Machine-learning estimates, not calculations

monoclinic HfO2 [P21/c], Al on Hf's site next to interstitial Mn
functional: surrogate DFT-HSE06
remark: shallow levels aren't counted
E_CBM - E(0/-1): 1.75 eV

zinc-blende Si₀.₅Ge₀.₅ [F-43m, no. 216], In-Ga pair (In(Ge)–Ga(Ge)), compositionally ordered alloy
functional: ML-estimated DFT-HSE06
remark: shallow levels aren't counted
E_CBM - E(0/-1): 1.03 eV